Estimated by a model fitted to DFT

Formula; System; Theory; Remark; Acceptor ionization energy (0/−1) [eV]
baddeleyite-type HfO2; H–Hf complex (H(i)–Hf(i)); ML-HSE06 hybrid DFT; shallow levels aren't counted; 5.13